* Co1 Zr3 in Pm-3n, neutral V_{Co} center, Co-rich limit: ML-r2SCAN formation enthalpy 1.8 eV
* Mn1 Na2 Ni1 O4 in Pc: ML-r2SCAN+U (remark: without LO-TO splitting) highest-frequency Γ mode without LO–TO splitting 703 cm-1
* Mg0.125Cd0.1875Zn0.6875O–Al0.6875Ga0.3125N heterointerface, coherently strained to (10−10)-oriented GaN: ML-HSE06 + SOC (remark: this method failed a lab check) conduction band step from Mg0.125Cd0.1875Zn0.6875O to Al0.6875Ga0.3125N 1.3 eV
* Ba2GaP2F in P42/mcm: ML-r2SCAN+rVV10 predicted bandgap 0.6 eV